Formula, Space group, System, Theory, Workfunction [eV]
Ta2Se, No. 62, (210)-oriented surface, ML-r2SCAN meta-GGA, 3.82